A fitted model's guesses for known or invented materials

ML-r²SCAN with HSE06's shift gives a-Si<sub>0.54</sub>Li<sub>0.32</sub>B<sub>0.14</sub>O<sub>1.45</sub> (remark: a learned potential made the glass; this method failed a lab check) an estimated optical band gap (Tauc) of 7.01 eV. ML-r²SCAN with HSE06's shift gives a-Al<sub>0.47</sub>Hf<sub>0.4</sub>Bi<sub>0.13</sub>O<sub>1.7</sub> (remark: a learned potential made the glass; this method failed a lab check) an estimated optical band gap (Tauc) of 4.50 eV. an ML model of the study of adsorption in HSE06 (starting from r²SCAN's structures) gives the (0001) surface of Ta16CuGe4N8Se8 (P63/mmc) an energy of hydrogen adsorption with the Heyd–Scuseria–Ernzerhof (HSE06) functional of -0.02 eV. ML-HSE06 predicts that BaSrCd2O2S2 (P3m1) has a high-frequency dielectric constant of 4.34. ML-r²SCAN+rVV10 with HSE06 band edges gives monolayer MoSSe (S side down) on Ni(111) (remark: this method failed a lab check) an electron injection barrier of 0.66 eV. an ML model of the study of adsorption in HSE06+D4 (starting from r²SCAN's structures) predicts that the (10-10) surface of Ti3WN2 (P63/mmc) has an OH adsorption energy (HSE06+D4) of -2.34 eV. ML-HSE06 + SOC gives the junction between Al<sub>0.3125</sub>Ga<sub>0.6875</sub>As<sub>0.0625</sub>P<sub>0.9375</sub> and In<sub>x</sub>Al<sub>1−x</sub>P (x = 0.75) on ZnSe(001) (remark: this method failed a lab check) a ΔE<sub>v</sub> (first layer relative to the second layer) of 0.05 eV. ML-HSE06 predicts that rhombohedral FrIr(PO<sub>4</sub>)<sub>2</sub> (#148) has an estimated electronic band gap of 1.33 eV.